Surrogate-model predictions

Calculations on a hexagonal Cr$_2$AlC (10$\bar{1}$0)/fcc Ag (110) stack with ML-r²SCAN+rVV10 yield a work of separation of 1.8 J/m².

With ML-r²SCAN+rVV10, we obtain for the Cu (001)/Nb-terminated Nb$_2$AlC (0001) (211 MAX type) interface (remark: this method has passed no lab check, and failed one on pairs that react) a work of separation of 4.5 J/m².